Surrogate-model predictions

## zinc-blende AlAs, Be substituting for Al in the first coordination shell of the Hf-on-Al substitution
estimated HSE06 results
binding energy (positive if they attract) (Fermi level at the conduction band's bottom): 0.28 eV

## diamond, interstitially diffusing Fe carrying total charge +1
ML-r2SCAN results
hopping barrier for long-range diffusion: 0.98 eV

## β-Ga2O3, interstitial Pd, q = 0
estimated HSE06 results
migration barrier: 0.3 eV

## BN (F-43m), complex of a V_B vacancy and an extra, interstitial Cu atom
ML-HSE06 results
remark: shallow levels aren't counted
+2/+1 ionization level above the VBM: 0.12 eV

## monoclinic HfO2 (P21/c), Y_Hf-Cr_i complex
estimated HSE06 results
remark: shallow levels aren't counted
transition level above valence band (-2/-3): 5.67 eV

## alpha-Al2O3 (R-3c), Zr on Al's site next to interstitial vanadium (V, which isn't a vacancy)
ML-predicted hybrid DFT (HSE06) results
remark: shallow levels aren't counted
(-/2-) CTL above the VBM: 7.74 eV

## silicon, first-neighbour pair formed by a single Cu interstitial and an extra Co atom between lattice sites
surrogate HSE06 results
binding energy (positive if they attract) (Co_i(+1) + Cu_i(+1) → Co_i–Cu_i(+2)): -0.18 eV

## baddeleyite (ZrO2), single Cl atom replacing O and a single In atom replacing Zr side by side
estimated HSE06 results
charge-conserving binding energy for Cl_O(+3) + In_Zr(+1) → Cl_O–In_Zr(+4): 1.16 eV

## HfSiO4 (I41/amd), Ti-on-Hf substitution immediately neighbouring N at an interstitial site
surrogate HSE06 results
fixed-charge binding energy for Ti_Hf(0) + N_i(+2) → Ti_Hf–N_i(+2): 0.67 eV

## HfZrO4 (Pc), nearest-neighbor pair of a beryllium interstitial and a V_O vacancy, an ordered alloy
surrogate HSE06 results
complex binding energy, v_O(-2) + Be_i(0) → v_O–Be_i(-2): 1.44 eV

## Si2N2O (Cmc21), hafnium migration by the interstitial mechanism, orthorhombic, charge +4
estimated HSE06 results
migration barrier: 1.58 eV

## alpha-quartz SiO2, N atom occupying an O site next to an O atom at an interstitial site
ML-estimated HSE06 results
remark: shallow levels aren't counted
location of ε(+2/+1) above the valence band edge: 0.43 eV